The (110) surface plane of AsS2Sc4 in Pnma, No. 62 was studied in ML-r2SCAN+rVV10, where its specific surface energy equals 1.23 J/m².
The (114) surface of Y2Ag7O2Br7Cl2 in I4/mmm was studied in ML-DFT (r2SCAN), where its specific surface energy equals 0.23 J/m².